Surrogate-model predictions

When TaN-terminated tungsten carbide-structured TaN(10−11) with a CuAu(101) overlayer is calculated with estimated r2SCAN+rVV10 (remark: this method has passed no lab check, and failed one on pairs that react), the work of separation is 2.4 J/m².
We ran estimated r2SCAN+rVV10 on cubic TiTc(110) on top of TiO2(110) [P42/mnm] (remark: this method failed a lab check: work of separation) and found that its work of separation is 2.28 J/m².
We ran estimated r2SCAN+rVV10 on orthorhombic LaRh(111) on top of cubic Na(100) and found that its work of separation is 0.76 J/m².
When R-3c GaF3(10-14) on R-3m KBiS2(11-20) is calculated with estimated r2SCAN+rVV10, the work of separation is 0.83 J/m².
We ran estimated r2SCAN+rVV10 on cubic HfC(100) on top of cubic BAs(111)A (remark: this method failed a lab check: work of separation) and found that its work of separation is 2.2 J/m².
We ran estimated r2SCAN+rVV10 on cubic Nb(110) on top of cubic Ni3Si(110) and found that its work of separation is 4.64 J/m².
When monoclinic TaSb2(10-1) on top of cubic NdTe(100) is calculated with estimated r2SCAN+rVV10, the work of separation is 1.02 J/m².
When cubic Ta(110) on top of cubic PtIn2(111) is calculated with estimated r2SCAN+rVV10, the work of separation is 2.71 J/m².
We ran estimated r2SCAN+rVV10 on orthorhombic SrSn(001) on top of orthorhombic Cu2ZnSiS4(010) (remark: this method failed a lab check: work of separation) and found that its work of separation is 0.81 J/m².
We ran estimated r2SCAN+rVV10 on cubic TiTc(100) on top of cubic BP(100) (remark: this method failed a lab check: work of separation) and found that its work of separation is 5.86 J/m².
We ran estimated r2SCAN+rVV10 on NiAl(110) on Mo-ended Mo3Si(001) (A15 structure) (remark: this method has passed no lab check, and failed one on pairs that react) and found that its work of separation is 3.28 J/m².
When Pnma BeAl2O4(010) on Pm-3m BaSnO3(100) is calculated with estimated r2SCAN+rVV10, the work of separation is 1.76 J/m².
We ran estimated r2SCAN+rVV10 on cubic Th(100) on top of tetragonal CuAl2(110) and found that its work of separation is 2.58 J/m².
We ran estimated r2SCAN+rVV10 on rhombohedral Bi(0001) on top of orthorhombic Bi2GeO5(100) (remark: this method failed a lab check: work of separation) and found that its work of separation is 0.25 J/m².
When hexagonal YSi2(11-20) on top of tetragonal Ba2HfS4(110) is calculated with estimated r2SCAN+rVV10 (remark: this method failed a lab check: work of separation), the work of separation is 0.66 J/m².
When C-terminated Ti3AlC(111) with an In(101) overlayer is calculated with estimated r2SCAN+rVV10 (remark: this method has passed no lab check, and failed one on pairs that react), the work of separation is 2.11 J/m².
When cubic PrPt2(110) on top of tetragonal TlInSe2(110) is calculated with estimated r2SCAN+rVV10 (remark: this method failed a lab check: work of separation), the work of separation is 1.58 J/m².
We ran estimated r2SCAN+rVV10 on P63/mcm Y5Si3(0001) on P6422 TaSi2(0001) and found that its work of separation is 2.88 J/m².
When cubic Cu15Si4(110) on top of orthorhombic MgSiN2(100) is calculated with estimated r2SCAN+rVV10 (remark: this method failed a lab check: work of separation), the work of separation is 2.17 J/m².
We ran estimated r2SCAN+rVV10 on Pnma GeSe(100) on P42/mnm ZnSb2O6(100) and found that its work of separation is 0.48 J/m².
We ran estimated r2SCAN+rVV10 on Fm-3m Au(111) on P-6m2 MoP(10-11) and found that its work of separation is 2.45 J/m².
When LaPO4(001) with a Ta(110) overlayer is calculated with estimated r2SCAN+rVV10 (remark: this method failed a lab check: a work of adhesion's change between two substrates), the work of separation is 1.21 J/m².
We ran estimated r2SCAN+rVV10 on Tl(0001) on B-ended AlB2(0001) (aluminium diboride structure) (remark: this method has passed no lab check, and failed one on pairs that react) and found that its work of separation is 1.31 J/m².
When cubic YbIn(100) on top of cubic Co2FeAl(100) is calculated with estimated r2SCAN+rVV10, the work of separation is 3.18 J/m².
When tetragonal ZnGeAs2(100) on top of cubic Si(100) is calculated with estimated r2SCAN+rVV10, the work of separation is 1.6 J/m².
We ran estimated r2SCAN+rVV10 on Y-terminated YB2(11−21) with an Au(111) overlayer (remark: this method has passed no lab check, and failed one on pairs that react) and found that its work of separation is 2.63 J/m².
We ran estimated r2SCAN+rVV10 on cubic Co2FeAl(100) on top of tetragonal Hf2Si(211) and found that its work of separation is 4.19 J/m².
We ran estimated r2SCAN+rVV10 on hexagonal Os(0001) on top of trigonal GaPO4(0001) (remark: this method failed a lab check: work of separation) and found that its work of separation is 2.34 J/m².
When Pm-3m MgAg(111) on Pmmn RuB2(110) is calculated with estimated r2SCAN+rVV10, the work of separation is 2.44 J/m².
We ran estimated r2SCAN+rVV10 on cubic Co2MnGa(100) on top of monoclinic Pt3Si(110) and found that its work of separation is 4.38 J/m².
We ran estimated r2SCAN+rVV10 on cubic LiGa(111) on top of orthorhombic HfGe2(001) and found that its work of separation is 1.2 J/m².
When cubic ThSe(100) on top of cubic BaS(100) is calculated with estimated r2SCAN+rVV10 (remark: this method failed a lab check: work of separation), the work of separation is 0.31 J/m².